Estimates, from a fitted model

# ML-estimated high-frequency dielectric constant; ML-estimated Debye characteristic temperature [K]; ML-estimated bulk modulus B [GPa]; ML-estimated heat of formation [eV/atom]
SnSF8 = 2.14 168 10.1 -2.06
Tb2LuI9 = 4.31 118 15.4 -1.57
SnAs2O6 = 3.57 317 48.3 -1.56
Ba2Mg2Ga12O22 [No. 166] = 3.27 442 119 -2.50
HgRh2S4 = 11.4 242 112 -0.49
K6GdTaZn9O16 = 3.25 344 80 -2.13
Mn0.9Co0.1O2 = 7.9 594 162 -1.80
Ga3PSb2 = 12.6 314 68 -0.31